Surrogate-model predictions for real and hypothetical materials (not first-principles results)

ML-DFT (r2SCAN) predicts that N₁₂Ta₉YZr₂ (Fddd) has a mean linear CTE at 300 K of 6.2 ppm/K.
ML-PBEsol + SOC predicts that EuH₃Pt (Pm-3m) has an electrical resistivity at 300 K of 9.7 μΩ-cm.
ML-DFT (r2SCAN) gives Ni3Ru on amorphous Al2O3 (remark: a learned potential made the glass) a work per unit area to separate the interface without relaxation of 1.57 J/m².
ML-DFT (r2SCAN) gives Y2SnS (Cmcm) a bulk modulus of 78 GPa.